Surrogate-model predictions

Crystal, Space group, Case, Functional, Result
CdTe, F-43m, "Ta migration by the interstitial mechanism, zinc-blende, charge +5", estimated HSE06, migration barrier 1.66 eV
ZrO2, -, "Ba_Zr–V_Zr complex [-6], monoclinic", surrogate r2SCAN, rate-limiting migration barrier 2.97 eV
BeO, P63mc, "interstitial C diffusion, wurtzite, charge +4", ML-predicted HSE06, migration energy 2.67 eV
SiC, No. 186, "interstitial vanadium diffusion, 4H, +3 charge state", ML-estimated r2SCAN, migration barrier 2.48 eV